Estimated by a model fitted to DFT

Q: What does ML-estimated r2SCAN+rVV10 give for a film of orthorhombic NbB(001) on trigonal Te(101̄0) (remark: this method failed a lab check: work of separation)?
A: The separation work is 2.24 J m⁻².